We used a machine-learned model to estimate what the named method would give for every value below; these are not calculations or measurements. Some random noise has been added.

We consider the 1NN complex of a single Nb interstitial with Na occupying one Ge site in SiGe (F-43m), for which the ML-estimated HSE06 neutral-pair binding energy (positive when the pair is more stable than its separate neutral parts) is 2.36 eV.
Property: solute segregation energy (energy with the dopant at its preferred interface site less that with it in the semiconductor); system: substitutional Bi at the plane of contact between GdSi and Ge(001) (remark: an idealized interface); ML-estimated r2SCAN value: about -2.35 eV.
In the ML-estimated r2SCAN+rVV10 description of a layer of Sr(111) on a substrate of anti-CdI2-type Ta2C(01-11) with an amount of Cl equivalent to 1.44 ML sandwiched between them (remark: this method has passed no lab check, and failed one on pairs that react), the relaxed separation work is about 0.7 J/m2.
The predicted pair stabilization energy (energy saved by combining two neutral defects into a neutral complex) for a single Br atom replacing Ge paired with Li at an interstitial site at nearest-neighbour distance in Ge (Fd-3m), using ML-estimated HSE06, is 1.16 eV.
In ML-estimated r2SCAN, the relaxed separation work (lower of the values for leaving the impurity on the film or on the substrate) associated with the Ni(001)/Y2SiO5(001) (X2 oxyorthosilicate structure) junction incorporating B at 2.1 atoms per nm² (remark: not checked against measurements) is 1.1 J/m2.
The ML-estimated r2SCAN interface segregation energy (referenced to the dopant inside the semiconductor, negative if the best interface site attracts it) for the W_i defect at the interface between Mo3Ge and Si(111) (remark: an idealized interface) is about -3.39 eV.
Here the segregation energy per dopant atom for one Fe atom in an interstitial position at the PdGa/Si(111) interface (remark: an idealized interface) is given by ML-estimated r2SCAN as -1.69 eV.
The table lists the ML-estimated HSE06 binding energy of the added interstitial for a dopant-vacancy complex of composition C4V in Ge with the C interstitial attached (remark: all defects neutral) as 3.74 eV.
Checked the ML-estimated r2SCAN segregation energy (best interface site versus semiconductor bulk, negative values favour pile-up) for the ZrGe/Si(111) interface with one Nb atom in an interstitial position (remark: an idealized interface) and got -1.7 eV.
